Machine-learning estimates, not calculations

zinc-blende carborundum, Al substitutional on Si neighboring a Bi substitutional on C; ML-predicted hybrid DFT (HSE06) (remark: shallow levels aren't counted); transition level above valence band (+1/0): 0.83 eV
HfO2 [Pca21], Li on Hf's site next to N on O's site; ML-estimated hybrid DFT (HSE06) (remark: shallow levels aren't counted); transition level above valence band (-3/-4): 2.89 eV